Machine-learning estimates, not calculations

Within estimated HSE06, the nearest-neighbour configuration of an interstitial Cr atom and the Ca-on-Hf substitution in monoclinic HfO2 (space group P21/c) is found to have a binding energy (positive if they attract) (Ca_Hf(-2) + Cr_i(-1) → Ca_Hf–Cr_i(-3)) of -0.11 eV.
Within estimated HSE06, the Ba_Al-La_Al pair in α-Al2O3 is found to have a binding energy (positive if they attract) (Ba_Al(-1) + La_Al(0) → Ba_Al–La_Al(-1)) of 0.4 eV.
Substitutional Cl on the C site adjacent to the Sc_Si substitutional defect in 4H-SiC (space group P63mc) was studied in ML-estimated HSE06, where its binding energy in the neutral charge state equals 3.44 eV.